However they are worded, all statements below give machine-learned estimates of the named method's results, not calculations or measurements. Some random noise has been added.

The ML-estimated r2SCAN value of the impurity-modified work of separation for the Nb(110)/NbB(111) (CrB structure) interface after the addition of 2.4e14 atoms/cm² of F (remark: not checked against measurements) is 3.4 J/m².
Result for the NiAl(110)-on-N-ended TaN(11-21) (ε-TaN structure) interface carrying 5.7 Si atoms per square nanometre (remark: this method has passed no lab check, and failed one on pairs that react), ML-estimated r2SCAN+rVV10 level, work of adhesion (energy per area to part the interface into relaxed surfaces, leaving the impurity where the energy is lower): 2.4 J/m2.
The film-substrate work of separation (including relaxation, with the impurity remaining on the surface where it is more stable) for a layer of Ag(111) on a substrate of VN(001) (rock salt structure) with 6.0e14 atoms/cm² of F sandwiched between them (remark: this method has passed no lab check, and failed one on pairs that react), according to ML-estimated r2SCAN+rVV10, is 1.2 J/m2.
ML-estimated r2SCAN | Ag(001) in contact with CdF2(111) (fluorite structure) across an interface containing N impurities at 1.1e15 cm⁻² (remark: not checked against measurements) | film-substrate work of separation (including relaxation, with the impurity remaining on the surface where it is more stable) | about 0.0 J/m2
Density functional theory with ML-estimated r2SCAN puts the relaxed separation energy per unit area for an overlayer of Pb(111) on rock salt-type MgO(110) with C at 2.7 atoms per nm² at the buried interface (remark: not checked against measurements) at about 0.9 J/m².
ML-estimated r2SCAN+rVV10 puts the interfacial work of separation for an interface holding 4.3e14 Cr atoms per square centimetre between Sn(100) and KCl(001) (rock salt structure) (remark: this method failed a lab check: a work of adhesion's change between two substrates) at 0.6 J/m².
At the ML-estimated r2SCAN level, the separation energy per unit area (after relaxation, impurity kept on the side that minimizes the energy) for a film of Li(110) on Si3N4(0001) (α-silicon nitride structure) with 3.9e14 atoms/cm² of H at the interface (remark: not checked against measurements) is 1.9 J/m2.
For an overlayer of Cu(111) on BaO-ended cubic perovskite-type BaZrO3(001) with 1.9 atoms/nm² of Al at the buried interface (remark: not checked against measurements), the ML-estimated r2SCAN relaxed film-substrate work of separation is 1.23 J/m2.
The ML-estimated r2SCAN relaxed separation energy per unit area for Co(0001)/wolframite-type MgWO4(010) with 8.7 atoms/nm² of Cr between film and substrate (remark: not checked against measurements) is 1.7 J/m2.
